* Si0.71875Ge0.28125–Si0.5Ge0.5 heterointerface grown on Si0.6875Ge0.3125(001): ML-HSE06 + SOC (remark: this method failed a lab check) band offset CBM(second layer) − CBM(first layer) 0.1 eV
* Si0.75Ge0.25/Si0.5Ge0.5 on Ge(001): ML-HSE06 + SOC (remark: this method failed a lab check) band offset CBM(second layer) − CBM(first layer) 0.2 eV